| crystal | space group | case | method | remark | result |
|---|---|---|---|---|---|
| Pm-3m HoRh(110) on P-3m1 CaCd2Sb2(0001) | - | - | ML-r²SCAN+rVV10 | this method failed a lab check | ideal work of separation 1.68 J/m² |
| tetragonal ScRhSi₃ (scandium rhodium silicide) | I4mm, no. 107 | - | ML-PBEsol + spin-orbit coupling | - | intrinsic resistivity at 300 K 32.2 uOhm cm |
| AgCu2PS4 | I-42m | interstitial Cu | ML-HSE06 | further charges may be stable | ε(0/+) − Ev 1.87 eV |
| single-layer BiOBr/Ca₂N | - | - | ML-r²SCAN+rVV10 | - | ideal work of separation (unrelaxed) 1.56 J/m² |